Surrogate-model predictions for possibly hypothetical materials:

ZrNbCu2Se3S (space group P21/m) by ML-r2SCAN+rVV10 (remark: without LO-TO splitting) -> highest-frequency Γ mode without LO–TO splitting 352 cm-1
Co6Ge2B (space group P-62m), (10-10) surface by ML-r2SCAN -> E_surf 1.76 J/m²
NaNdF4 (space group P3), Mg on Nd's site, in the growth that favours it most by ML-r2SCAN with HSE06 band edges (remark: further charges may be stable) -> formation energy (EF = Eg/2) -0.44 eV
ZnRhFe6 (space group P4/mmm) by ML-r2SCAN -> estimated bandgap energy 0.00 eV
melt-quenched amorphous Bi0.66Te0.34O1.67 by ML-r2SCAN with HSE06's shift (remark: a learned potential made the glass; this method failed a lab check) -> estimated optical band gap (Tauc) 3.36 eV
melt-quenched amorphous SiAlTaYOxNy (Si:Al:Ta:Y = 46:33:15:6, O:N = 80:20) by an ML model of a learned potential -> ρ_mass 3.73 g/cm3
AlVGa2SnO7 (space group P-4m2), at 300 K by ML-r2SCAN+U -> monoisotopic lattice thermal conductivity 8.4 W m-1 K-1
Os on 4H-SiC(000-1) by ML-r2SCAN with HSE06 band edges (remark: this method failed a lab check) -> Schottky barrier to the conduction band 1.13 eV
Mn on amorphous HfSiO4 by ML-r2SCAN (remark: a learned potential made the glass) -> unrelaxed work of separation 1.64 J/m²
Hg2MgS2Se (space group Cmc21), neutral vacancy on the Se sublattice (V_Se), Se-rich by ML-r2SCAN+rVV10 -> formation energy 1.98 eV
Ta2CoIrSn2 (space group I-42d), (112) surface by ML-r2SCAN -> E_surf 2.25 J/m²
GaAs1−xSbx (x = 0.5)/GaAs heterostructure, (110) orientation, at the in-plane lattice constant of GaSb by ML-HSE06 with spin–orbit coupling (remark: this method failed a lab check) -> valence band step from GaAs to GaAs0.5Sb0.5 0.15 eV
Cs9Zn3AsRhCl17 (space group P-1) by ML-r2SCAN+rVV10 -> effective mass of holes 22.8 m0
Ni3Zr deposited on amorphous HfO2, with 2 interfacial O atoms per nm² by ML-r2SCAN (remark: a learned potential made the glass) -> unrelaxed work of separation 3.42 J/m²
C6H15IAs3LiO3 (space group P31c) by ML-r2SCAN+rVV10 (remark: without LO-TO splitting) -> highest-frequency Γ mode without LO–TO splitting 3191 cm-1
K2Ni2SeO6 (space group C2/m) by ML-r2SCAN+U -> shear modulus of elasticity 52 GPa